A fitted model's guesses for known or invented materials (not simulated directly)

| compound | space group | case | theory | remark | result |
|---|---|---|---|---|---|
| Co6Cu5As | Cmmm | - | ML-r2SCAN | - | plasma frequency ω_p 4.29 eV |
| SrMn4ZnAu2O12 | R3m | Au and Zn on each other's sites, charge: 0 | ML-r2SCAN | - | site-exchange energy for two neighboring atoms 1.19 eV |
| LiAl5S8 | F-43m | temperature: 300 | ML-r2SCAN | - | r2SCAN-BTE orientationally averaged lattice thermal conductivity at 300 K in the isotopically pure limit 9.8 W m⁻¹ K⁻¹ |
| Au3Ge | Pmmn | - | ML-r2SCAN | - | E_form 0.11 eV/atom |
| junction between SrSnO3 and SrTiO3, (001) orientation, at the in-plane lattice constant of NaNbO3 | - | - | an ML model of a dielectric-dependent hybrid with spin–orbit coupling | this method failed a lab check | E_c(second layer) - E_c(first layer) -0.30 eV |
| amorphous Al73Si16Mg11 oxide | - | - | ML-HSE06 | a learned potential made the glass | estimated bandgap with tail states 5.24 eV |
| Si0.5Ge0.5/In0.25Ga0.75Sb on Si0.5Ge0.5(001) | - | - | ML-HSE06 with spin–orbit coupling | this method failed a lab check | E_v(first layer) - E_v(second layer) -1.06 eV |
| H26C30BrClO8 | P-1 | - | ML-r2SCAN | without LO-TO splitting | highest optical phonon frequency at Γ 3286 cm-1 |
| Sc5Ge3Sb | P63/mcm | (10-10) facet | ML-r2SCAN | - | work function φ 4.57 eV |
| amorphous B–Si–La–O (15.8 at.% B, 15.8 at.% Si, 5.2 at.% La and 63.2 at.% O) | - | - | ML-r2SCAN with HSE06's shift | a learned potential made the glass; this method failed a lab check | estimated optical band gap E_g from the Tauc plot 6.73 eV |
| CsNaTiTe3O9 | Cmcm | at a temperature of 300 K | ML-r2SCAN | - | κ_L (isotopically pure) 1.15 W m⁻¹ K⁻¹ |
| ZrB2 on c-BN(110) | - | - | ML-r2SCAN with HSE06 band edges | this method failed a lab check | Φ_Bn 3.10 eV |
| Mg2ZnO3 | Cmc21 | thulium-on-magnesium substitution (Tm_Mg), in the growth limit that most favours this defect | ML-r2SCAN with HSE06 band edges | further charges may be stable | defect formation energy at mid-gap -0.08 eV |
| KCl(110) [Fm-3m]/ScTaO4(11-1) [P2/c] heterostructure | - | - | ML-r2SCAN+rVV10 with HSE06 band edges | - | E_v(film) - E_v(substrate) -0.05 eV |
| NaCPO5 | P21/c | (100) surface | ML-r2SCAN+rVV10 | - | ionization potential 7.62 eV |
| Li3Al3Ni5 | C2/m | Ni and Li on each other's sites, charge: 0 | ML-r2SCAN | - | site-exchange energy for two neighboring atoms 0.83 eV |
| Be6N2Te3 | I4/mmm | at a temperature of 300 K | ML-r2SCAN+rVV10 | - | κ_L (isotopically pure) 13.2 W m⁻¹ K⁻¹ |
| amorphous C:H (63 at.% C and 37 at.% H, ρ = 2.341 g/cm³) | - | - | ML-r2SCAN+rVV10 | a learned potential made the glass | per-atom formation energy 0.27 eV/atom |
| NiTi(PO4)2 | P21/c | - | ML-r2SCAN+U | - | estimated bandgap energy 2.95 eV |
| Na(110) on YF3(111) (β-YF3 structure) | - | - | ML-r2SCAN+rVV10 | this method failed a lab check | reversible work per unit area to separate the interface into two free surfaces 0.47 J/m2 |
| In0.0625Al0.125Ga0.8125N/Al0.9375Ga0.0625N on AlN(0001) | - | - | ML-HSE06 with spin–orbit coupling | this method failed a lab check | E_c(second layer) - E_c(first layer) 1.38 eV |
| Th2TeSe | P6222 | - | ML-r2SCAN+rVV10 | - | K_0 92 GPa |
| Al4Ga3SiSn4 | P3m1 | (11-22) surface | ML-PBEsol | - | work function φ 4.30 eV |
| Ti2Sn3O10 | Cmm2 | bismuth-on-tin substitution (Bi_Sn) | an ML model of the study of a defect (r2SCAN, against HSE06's band edges) | further charges may be stable | ΔH_f of the defect at E_F = E_VBM + E_g/2 in its most favorable growth limit 1.17 eV |